Estimates from a network trained on simulations for known or invented materials (not simulated directly).

With ML-r²SCAN+rVV10, we obtain for Fm-3m BaF2(110) on R-3m SnSb2Te4(0001) (remark: this method failed a lab check) an interfacial work of separation of 0.24 J/m².